ML-r2SCAN and r2SCAN+rVV10 predicts that Ba₃Te₂S (space group P3̄m1, No. 164) has a static permittivity of 12.
ML-DFT (r2SCAN) predicts that orthorhombic LISe has a static permittivity of 8.
ML-DFT (r2SCAN) predicts that Sc₂Pd₂AlBi (space group I4̄2d, No. 122) has a static permittivity of 25.
ML-r2SCAN+U+rVV10 and HSE06 predicts that Rb₃Mn₂Br₇ (space group I4/mmm, No. 139) has a static permittivity of 9.